{"formula": "cubic BAs(110) with a β-Mg₂Si(110) overlayer", "xc": "ML-r2SCAN+rVV10 with HSE06 band edges", "valence offset (film less substrate) [eV]": 0.01}
{"formula": "CaHf₂Cd₂C₂N₃", "sg": "P6/mmm, hexagonal", "xc": "ML-r2SCAN+rVV10, quasi-harmonic to first order", "mean linear thermal expansion at 300 K by r2SCAN [10⁻⁶/K]": 9.2}